Estimates, from a fitted model

For each compound: ML-estimated elastic constant C11 [GPa]; ML-estimated heat of formation [eV/atom]; ML-estimated hardness [GPa]; ML-estimated Youngs modulus [GPa]; ML-estimated total thermal conductivity [W/mK]
S0.63Au0.37, 49 0.00 1.5 37.2 3.52
Ta-W compound Ta0.3W0.7, 440 -0.08 6.5 329 98
ErTi1.92Si0.08P2, 240 -1.36 8.0 208 15.6
In-Fe-Cu compound InFeCu2, 120 0.05 2.6 97 31.6
Ag-Au-Ir compound AgAu0.85Ir0.15, 190 0.02 2.2 100 94
Er-Tb compound Er0.96Tb0.04, 80 -0.09 0.56 69 9.1
Eu2AsIr3Br10, 41 -1.06 1.5 27.9 0.80
RbGeIBr4, 18 -1.03 0.77 14.1 0.389